PbIn2S4 (Pnma)
functional: ML-r2SCAN+rVV10
effective mass of electrons: 0.63 m_0

DyGaMg(0001) surface (P-62m, No. 189)
functional: an ML model of the study of adsorption in HSE06+D4 (starting from r2SCAN's structures)
adsorption energy of hydrogen from HSE06 with the D4 dispersion correction: -1.18 eV

PdPtTe3(20-1) surface (P21/m, No. 11)
functional: ML-DFT (r2SCAN)
work function φ: 4.86 eV

Ni5Sb5YZr3 (P1, No. 1)
functional: ML-DFT (r2SCAN)
effective mass of electrons: 1.02 m_0

O4Pd2Th (I41/a, No. 88), neutral O vacancy defect (Vac_O), O-rich
functional: ML-r2SCAN+rVV10
defect formation energy: 3.44 eV

amorphous Sc45La31Ru24 oxide
functional: ML-hybrid DFT (HSE06)
remark: a learned potential made the glass
predicted energy gap including band tails: 3.96 eV

melt-quenched amorphous Zr62Cu24P14
functional: ML-DFT (r2SCAN)
remark: a learned potential made the glass
mass density ρm: 6.69 g/cm³

PbSnO3/CaHf0.25Ti0.75O3 on LaScO3(001)
functional: an ML model of a dielectric-dependent hybrid+SOC
remark: this method failed a lab check
valence band lineup (PbSnO3 measured from CaHf0.25Ti0.75O3): 0.56 eV